{"compound": "TbIn2H6I3", "space_group": "R-3m", "method": "ML-r2SCAN+rVV10", "gravimetric heat capacity at constant volume (298 K) [J/g·K]": 0.25}